## Al$_2$Ca$_3$O$_6$ (No. 4)
ML-HSE06 results
estimated band gap: 5.48 eV

## O$_8$SiUV$_2$ (No. 2)
ML-HSE06 results
estimated band gap: 1.84 eV

## monoclinic C6H5AgN2S (C2, monoclinic)
ML-HSE06 results
estimated band gap: 3.45 eV

## Au$_2$Cl$_{30}$Na$_8$S$_5$ (No. 2)
ML-HSE06 results
estimated band gap: 2.80 eV

## Be$_2$H$_8$NaNd (No. 147)
ML-HSE06 results
remark: 4f levels left out
estimated band gap: 4.55 eV

## SnBiAu3S4 (Pbcn)
ML-HSE06 results
estimated band gap: 1.57 eV

## monoclinic LiZnGaGeSb2Te2 (P2, monoclinic)
ML-HSE06 results
estimated band gap: 1.08 eV

## Au4Cd3Si (P-1)
ML-HSE06 results
estimated band gap: 0.00 eV

## Au$_2$Fr$_2$I$_{36}$Ir$_3$Y$_{18}$ (No. 37)
ML-HSE06 results
estimated band gap: 0.40 eV

## Bi$_2$CeNa$_3$PuS$_8$ (No. 166)
ML-HSE06 results
estimated band gap: 2.04 eV

## ordered Cd$_{0.5}$Zn$_{0.5}$Se (No. 33)
ML-HSE06+D3 results
estimated band gap: 2.01 eV

## PdPt$_2$Rb$_2$S$_4$ (No. 69)
ML-HSE06 results
estimated band gap: 1.97 eV